crystal & symmetry & case & theory & remark & result \\
\hline
two-layer MnCl$_2$ & - & - & ML-r2SCAN+rVV10 & this method failed a lab check & work of separation 0.188 J/m² \\
CrGeAs & P4/nmm & - & ML-r2SCAN+rVV10 & - & formation energy -0.06 eV/atom \\
SrCu$_2$B$_2$Sb$_2$Rh$_4$ & P4mm & - & ML-DFT (PBEsol) & - & bulk modulus 131 GPa \\
CuY$_2$S$_4$ & Fd$\bar{3}$m & - & ML-DFT (r2SCAN) & - & predicted band gap 0.00 eV \\
interface of GaAs$_{0.1875}$Sb$_{0.8125}$ with AlP$_{0.9375}$Sb$_{0.0625}$, coherently strained to (001)-oriented GaAs & - & - & ML-HSE06 + SOC & this method failed a lab check & electron barrier from the first layer into the second -0.47 eV \\
Ni$_2$Pa$_2$Li$_6$Ge$_3$O$_{16}$ & I$\bar{4}$2m & - & ML-r2SCAN, quasi-harmonic to first order & - & mean linear thermal expansion at 300 K by r2SCAN 11.0 10⁻⁶/K \\
TlCa4SbO8 & Cmmm & - & ML-DFT (r2SCAN) & - & hole mass 2.23 m_e \\
body-centered tetragonal In & - & dilute limit of Cu doping & ML-DFT (r2SCAN) & - & heat of solution from its element 0.77 eV \\
HgCu$_2$SiTe$_3$S & Cm & H interstitial defect & an ML model of the study of a defect (r2SCAN+rVV10, against HSE06's band edges) & further charges may be stable & defect's formation energy in mid-gap, under the growth that favours it 1.60 eV \\
amorphous Ge–P–S (28 at.% Ge, 13 at.% P and 59 at.% S) & - & - & ML-r2SCAN+rVV10 & a learned potential made the glass & formation energy -0.22 eV/atom \\
AlCu$_2$BSe$_4$ & I$\bar{4}$ & Mg dopant on a Cu site, under the most favorable growth conditions for the defect & ML-r2SCAN with HSE06 band edges & further charges may be stable & formation energy with Fermi level in mid gap 1.63 eV \\
RhCoNa$_2$O$_4$ & R$\bar{3}$m & - & ML-r2SCAN+U & - & bulk modulus 147 GPa \\
Fe$_3$Al$_2$MnF$_{18}$ & P$\bar{1}$ & - & ML-HSE06, on the structure from r2SCAN+U & - & electronic permittivity 2.32 \\
Fm-3m Pt(111) on I-42d AgAlS2(101) & - & - & ML-r2SCAN+rVV10 & this method failed a lab check & work of separation 1.83 J/m² \\
MoBa$_3$P$_4$ & Pbca & - & ML-DFT (r2SCAN) & - & static dielectric constant 16.6 \\
LaPO$_4$ & P3$_1$21 & - & ML-r2SCAN+rVV10 & - & bulk modulus 111 GPa \\
Al$_2$K$_3$Sb$_3$ & P2$_1$/m & Al interstitial & ML-r2SCAN+rVV10 with HSE06 band edges & further charges may be stable & transition level above valence band (0/-1) 1.18 eV \\
BaV2O6 & Pnma & at 300 K & ML-DFT (r2SCAN) & - & isotopically pure lattice thermal conductivity 2.30 W/(m K) \\
AgCaO$_2$ & P2/c & - & ML-hybrid DFT (HSE06) & - & predicted band gap 0.96 eV \\
Hf4Sc5 & P-1 & (3-10) surface & ML-DFT (r2SCAN) & - & surface energy 1.52 J/m2 \\
C11H8IN3O2 & P-1 & (001) surface, from the bulk band edges & ML-DFT (r2SCAN) & - & ionization potential 5.59 eV \\
NbIn$_2$O$_5$ & P2/c & - & ML-DFT (r2SCAN) & - & static dielectric constant 31.0 \\
CoFe$_{12}$Ge$_3$ & Pm$\bar{3}$m & - & ML-DFT (PBEsol) & - & resistivity at 300 K 26.9 μΩ cm \\
Al(100)/SiO$_2$(101) (P4$_1$2$_1$2) & - & - & ML-r2SCAN+rVV10 with HSE06 band edges & this method failed a lab check & electron barrier 2.56 eV \\